* In3V on amorphous HfO2: ML-r2SCAN (remark: a learned potential made the glass) unrelaxed Wad 0.7 J m-2
* interface between Os3Bi and amorphous hafnium oxide: ML-r2SCAN (remark: a learned potential made the glass) unrelaxed Wad 0.2 J m-2
* Pt3Ni on amorphous Al2O3: ML-r2SCAN (remark: a learned potential made the glass) unrelaxed Wad 1.4 J m-2
* interface between AuGa and amorphous zirconia, with 7 O/nm² at the interface: ML-r2SCAN (remark: a learned potential made the glass) unrelaxed Wad 3.4 J m-2